Estimated by a model fitted to DFT

{"formula": "Pnma PtGe(001) on P-3m1 SrMg2N2(0001)", "xc": "ML-estimated r²SCAN+rVV10", "remark": "this method failed a lab check: work of separation", "interface separation energy [J m-2]": 1.69}
{"formula": "Cmcm YSi(010) on P63/mmc La(0001)", "xc": "ML-estimated r²SCAN+rVV10", "interface separation energy [J m-2]": 1.78}